formula  method  remark  interfacial work of separation [J m-2]
Ca₃Fe₂O₅Cl₂ in bilayer form  ML-r2SCAN+rVV10  this method failed a lab check  0.33
Ca₂CuO₂Br₂ in bilayer form  ML-r2SCAN+rVV10  this method failed a lab check  0.27
FeNiSe₄ in bilayer form  ML-r2SCAN+rVV10  this method failed a lab check  0.51
MnGa₂S₄ in bilayer form  ML-r2SCAN+rVV10  this method failed a lab check  0.30
bilayer WCl3  ML-r2SCAN+rVV10  this method failed a lab check  0.22
VOsTe₄ in bilayer form  ML-r2SCAN+rVV10  this method failed a lab check  0.37
CaMgP₂O₆ in bilayer form  ML-r2SCAN+rVV10  this method failed a lab check  0.31
InBr₃ in bilayer form  ML-r2SCAN+rVV10  this method failed a lab check  0.18
CoPS₃ in bilayer form  ML-r2SCAN+rVV10  this method failed a lab check  0.29
CoTe₂ in bilayer form  ML-r2SCAN+rVV10  this method failed a lab check  0.79
Ti₂SbTe₂ in bilayer form  ML-r2SCAN+rVV10  this method failed a lab check  0.38
bilayer ZnAl2S4  ML-r2SCAN+rVV10  this method failed a lab check  0.45
ZrTeSe in bilayer form  ML-r2SCAN+rVV10  this method failed a lab check  0.29
bilayer GeNBr  ML-r2SCAN+rVV10  this method failed a lab check  0.22
ZrBr₂ in bilayer form  ML-r2SCAN+rVV10  this method failed a lab check  0.25